# Values estimated by a neural network for known or invented materials (not calculations)

* Na2V4O11 (C2/m, no. 12): ML-DFT (r2SCAN) hole-polaron mass m_pol 11.2 m_0
* MgZrAs2 (I-42d, no. 122): ML-r2SCAN+rVV10 and r2SCAN hole-polaron mass m_pol 0.47 m_0
* K5P3O10 (C2/c, no. 15): ML-DFT (r2SCAN) hole-polaron mass m_pol 18.0 m_0
* Bi2SeS2 (R3m, no. 160): ML-r2SCAN+rVV10 and r2SCAN hole-polaron mass m_pol 0.90 m_0
* Al3InGa2Ag6Te12 (P1, no. 1): ML-r2SCAN+rVV10 and r2SCAN hole-polaron mass m_pol 0.336 m_0
* Na2HgSnTe4 (I-4, no. 82): ML-DFT (r2SCAN) hole-polaron mass m_pol 0.56 m_0
* Al3BSe8 (C2/m): ML-r2SCAN+rVV10 and r2SCAN hole-polaron mass m_pol 1.15 m_0
* Sr18Hg3Ge2Se21S2 (P63/m, no. 176): ML-r2SCAN+rVV10 and r2SCAN hole-polaron mass m_pol 4.8 m_0
* Mg3HfZr2N6 (C2/m, no. 12): ML-DFT (r2SCAN) hole-polaron mass m_pol 0.88 m_0
* Ba3AlAs3 (Cmce, no. 64): ML-r2SCAN+rVV10 and r2SCAN hole-polaron mass m_pol 1.08 m_0
* CsScS2 (R-3m, no. 166): ML-r2SCAN+rVV10 and r2SCAN hole-polaron mass m_pol 1.18 m_0
* YIrTe3 (P-31m, no. 162): ML-r2SCAN+rVV10 and r2SCAN hole-polaron mass m_pol 0.53 m_0
* Ag3In2GaS6 (C2, no. 5): ML-r2SCAN+rVV10 and r2SCAN hole-polaron mass m_pol 0.75 m_0
* calcium tin oxide (Pm-3m, no. 221): ML-DFT (r2SCAN) hole-polaron mass m_pol 5.1 m_0
* SmSF (R-3m, no. 166): ML-r2SCAN+rVV10 and r2SCAN hole-polaron mass m_pol 1.47 m_0
* CaZnS2 (Cm, no. 8): ML-DFT (r2SCAN) hole-polaron mass m_pol 1.83 m_0
* CuBTeSe (Cc): ML-DFT (r2SCAN) hole-polaron mass m_pol 0.294 m_0
* lutetium orthophosphate (P21/c, no. 14): ML-r2SCAN+rVV10 and r2SCAN hole-polaron mass m_pol 13.8 m_0
* K2Mn3S4 (P2/c, no. 13): ML-r2SCAN+rVV10 and r2SCAN hole-polaron mass m_pol 5.5 m_0
* Bi2OSe2 (R3m, no. 160): ML-r2SCAN+rVV10 and r2SCAN hole-polaron mass m_pol 0.72 m_0
* Ba2Sr3CaTe6 (C2/m): ML-r2SCAN+rVV10 and r2SCAN hole-polaron mass m_pol 0.70 m_0
* PtSrS3 (C2/m, no. 12): ML-r2SCAN+rVV10 and r2SCAN hole-polaron mass m_pol 1.25 m_0
* Tl2HfTe3 (P21/m): ML-DFT (r2SCAN) hole-polaron mass m_pol 0.295 m_0
* silver vanadium oxide (C2/m, no. 12): ML-DFT (r2SCAN) hole-polaron mass m_pol 6.0 m_0